Estimates from a network trained on simulations

## Al1 Dy1 Ga1 O6 Y1 (#2)
ML-r2SCAN, with HSE06's ε∞ results
static permittivity: 17

## Sr7PbAl16O32 (P3)
ML-r2SCAN0 results
static permittivity: 10

## Sr2(PO4)I (P21/c)
ML-r2SCAN results
static permittivity: 8

## K2Ge(CN)6 (P-31m)
ML-r2SCAN results
static permittivity: 4.2

## Al6 As2 In3 P4 Sb3 (#36)
ML-r2SCAN and r2SCAN+rVV10 results
static permittivity: 12

## As1 O4 Ta1 (#14)
ML-r2SCAN results
static permittivity: 25

## Cd2 Hg1 Mg1 Se4 (#121)
ML-HSEsol results
static permittivity: 11

## In1 O6 Rb3 Y2 (#12)
ML-r2SCAN results
static permittivity: 13

## Y4OsBr4 (C2/c)
ML-r2SCAN and r2SCAN+rVV10 results
static permittivity: 14

## Cs1 Li1 Te1 (#129)
ML-r2SCAN and r2SCAN+rVV10 results
static permittivity: 8

## Cs24 Hg8 O40 P7 V1 (#166)
ML-r2SCAN results
static permittivity: 8

## O19 Ta7 Y1 (#188)
ML-r2SCAN and HSE06 results
static permittivity: 36

## Fr2PtI8 (Pnma)
ML-r2SCAN and r2SCAN+rVV10 results
static permittivity: 10

## BiTaO5 (P-1)
ML-HSE06 results
static permittivity: 27

## C2 F3 Gd1 O6 Sr2 (#60)
ML-r2SCAN and HSE06 results
static permittivity: 8

## LiBa2ReO6 (Fm-3m)
ML-r2SCAN results
static permittivity: 25